Q: What does ML-r2SCAN give for a neutral missing Pt atom in Ni₅Pt [P-3m1, trigonal] (Pt-rich conditions)?
A: The change of net moment is -0.02 μB.

Task: estimate the ML-r2SCAN result for a neutral missing Se atom in Sc₆AgSe₅ [C2/m, monoclinic] (Se-rich conditions).
Answer: change of net moment 0.00 μB